Estimates, from a fitted model

For each compound: ML-estimated enthalpy of formation from the elements [eV/atom]; ML-estimated incompressibility [gigapascals]; ML-estimated average atomic volume [Å³ per atom]
AlTc -0.46, 196, 14.00
RhS -0.47, 165, 14.80
MgH₁₄MoO₁₁ -1.30, 23.9, 9.38
Zn₀.₈Fe₀.₂Se -0.76, 60, 22.7
Al₁.₉₂Eu₀.₀₈O₃ -3.46, 209, 9.22
Gd5Ru2 -0.28, 55, 26.2
Co(BrO₃)₂ -0.27, 23.9, 14.70
AlH₁.₄₅Si₁.₄₅ -0.04, 44.1, 15.69
AlWF₆ -3.02, 48.8, 12.51
CsSF₅ -2.13, 8.6, 18.95
Mn3Ga2(SiO4)3 -2.65, 172, 10.16
LiLuFeCu3S6 -0.92, 69, 18.40
Li3.284Ni13.136Si4 -0.43, 157, 11.29
P₁₃Si₄ -0.17, 63, 16.97
CuNiS2 -0.40, 90, 16.15
TeS₂ 0.00, 16.3, 26.2